Predictions of a model fitted to DFT (not first-principles results).

Y2Zr2Co9Ag3Rh3 in P4/mmm, no. 123 was studied in ML-r2SCAN, where its magnetic moment per atom equals 0.741 μB per atom.